A machine-learned model estimated all of the following values to approximate the stated functional; they are not calculations or measurements. Some random noise has been added.

The estimated r2SCAN+rVV10 prediction for the interfacial work of separation (both surfaces relaxed, impurity retained by the one that binds it more strongly) of a film of Cd(0001) on Al-ended Ti2AlN(0001) (211 MAX structure) with a sheet density of 7.5e14 C atoms per cm² at the interface (remark: this method has passed no lab check, and failed one on pairs that react) is about 0.2 J/m².
Estimated r2SCAN | the Tl(0001)/TaN-ended TaN(11-21) (ε-TaN structure) junction incorporating N at a dose of 3.8e14 cm^-2 (remark: not checked against measurements) | work of separation | about 0.7 J/m²
In the estimated r2SCAN description of the N_i defect at the junction of Hf5Ge3 and Si(001) (remark: an idealized interface), the segregation energy is -1.8 eV.
The estimated HSE06 data give the pair binding strength (energy by which the neutral pair lies below its separate neutral constituents) for one Cu atom in place of a host Si atom with substitutional Sc on the Si site as its nearest neighbour in SiGe as about 1.0 eV.
With the estimated r2SCAN+rVV10 functional, the relaxed separation energy per unit area for the Pd(111)-on-X2 oxyorthosilicate-type Y2SiO5(001) interface carrying O at 1/2 monolayer coverage (remark: this method failed a lab check: a work of adhesion's change between two substrates) works out to 0.9 J/m2.
Here the pairing energy (isolated neutral defects minus neutral pair, positive if bound) for interstitial C and interstitial B on neighbouring sites in SiGe, ordered as zinc blende (the real alloy is random) is given by estimated HSE06 as 2.7 eV.
Evaluating the segregation energy (final minus initial energy as the dopant leaves the semiconductor interior for the best interface site) for a single Fe interstitial placed at the Nb3Au2-on-SiGe(110) interface (remark: an idealized interface) with estimated r2SCAN gives -2.7 eV.
The estimated r2SCAN number for the minimum segregation energy (interface minus semiconductor interior, at the most favourable site) of an interface between Ga and Si(111) containing a single Fe interstitial (remark: an idealized interface) is -1.86 eV.
Estimated HSE06 | the complex formed when the Zn_i defect joins a complex of one vacancy and four Bi on adjoining lattice sites in silicon (remark: all defects neutral) | stepwise interstitial binding energy | 1.61 eV
Checked the estimated HSE06 binding energy for the nearest-neighbour pair of one Ti atom in place of a host Si atom and Ge on the Si sublattice in silicon (remark: all defects neutral) and got about 0.2 eV.
Checked the estimated HSE06 pairing energy (isolated neutral defects minus neutral pair, positive if bound) for the In-on-Si substitution and Na occupying one Si site side by side in SiGe (F-43m) and got about 0.7 eV.
At the estimated HSE06 level, the pair binding energy for substitutional Ag on the Sn site with C at an interstitial site as its nearest neighbour in SnO2 (remark: all defects neutral) is 4.0 eV.
Applied to one Sb atom in place of a host O atom and a single Ru atom replacing Zr side by side in zircon, ZrSiO4, estimated HSE06 gives the neutral binding energy (referenced to the two isolated neutral defects, positive if pairing is favoured) as 5.0 eV.
